Rough figures, taken from calculations and perturbed at random.

When Hf on La's site next to Si on La's site in hexagonal La2O3 (P-3m1) (remark: the host may rearrange around Hf_La–Si_La(0)) is treated with approximate HSE06, the metastable (0/-) CTL above the VBM is about 4.59 eV.
We report the approximate r2SCAN metastable (+/0) CTL above the VBM for a carbon–lanthanum defect pair (C(O)–La(Hf)) in monoclinic HfO2 as 2.1 eV.
Result for an oxygen interstitial in beta-Si3N4 (P63/m), approximate PBE0 level, metastable (0/-) CTL above the VBM: about 3.08 eV.
If approximate HSE06 is used for an aluminum–vacancy defect pair (Al(Zn)–V(S)) in zincblende ZnS (F-43m), the resulting metastable (3+/2+) CTL above the VBM is 0.80 eV.
If approximate HSE06 is used for Sr on Hf's site next to Sr on Hf's site in HfZrO4 (Pc, an ordered alloy), the resulting metastable (2-/3-) CTL above the VBM is about 1.5 eV.
For the metastable (+/0) CTL above the VBM of a hydrogen–nitrogen defect pair (H(i)–N(i)) in monoclinic HfO2 (remark: H_i–N_i can rearrange into a lower defect), approximate r2SCAN yields 0.9 eV.
For the metastable (3+/2+) CTL above the VBM of a carbon–silicon defect pair (C(O)–Si(Ga)) in monoclinic Ga2O3, approximate r2SCAN yields 1.7 eV.
For a beryllium–hydrogen defect pair (Be(Al)–H(i)) in AlAs (remark: Be_Al–H_i(-2) is lower with its parts further apart), the metastable (-/2-) CTL above the VBM at the approximate r2SCAN level of theory is about 0.80 eV.
If you need the metastable (4+/3+) CTL above the VBM for Be on Ga's site next to C on O's site in beta-Ga2O3 (C2/m), approximate r2SCAN gives about 0.7 eV.
System: a nitrogen–vacancy defect pair (N(O)–V(O)) in anatase (TiO2) (remark: N_O–v_O(+1) is lower with its parts further apart; a level of N_O–v_O may be missing); functional: approximate HSE06; metastable (2+/+) CTL above the VBM: 1.55 eV.
The approximate HSE06 prediction for the metastable (0/-) CTL above the VBM of C on O's site next to Ti on Hf's site in monoclinic HfO2 (P21/c) is about 3.32 eV.
